Surrogate-model predictions for materials that may not exist (not first-principles results)

When a (211) slab of cubic InY2C (Pm-3m) is calculated with ML-DFT-r2SCAN, the surface energy is 1.13 J/m².
We ran ML-DFT-r2SCAN on a-(WO3)0.611(Ta2O5)0.271(P2O5)0.118 (remark: a learned potential made the glass) and found that its static dielectric constant is 12.3.